orthorhombic NaCd2GaO4 in No. 31 was studied in ML-r²SCAN, where its formation energy equals -1.62 eV atom⁻¹. Rb2CuV2O4(PO4)2 in P21/c was studied in ML-r2SCAN+U+rVV10, where its formation energy equals -2.33 eV atom⁻¹.